Crystal & Space group & Method & Width of the hyperbolic frequency range [eV] \\
\hline
CaMg$_4$Zn$_2$ & P4$_2$/mnm & ML-r²SCAN & 0.000 \\